VMn$_5$Ge$_2$ (space group I4/mmm) | ML-r2SCAN meta-GGA | shear elastic modulus 62 GPa
Ti$_3$AlH (space group Pm$\bar{3}$m) | ML-r2SCAN meta-GGA | shear elastic modulus 61 GPa
Cu3Sb (space group P63/mmc) | ML-r2SCAN meta-GGA | shear elastic modulus 27 GPa
Dy$_3$Lu$_6$AtCl$_2$O$_{12}$ (space group P4/mmm) | ML-r2SCAN meta-GGA | shear elastic modulus 38 GPa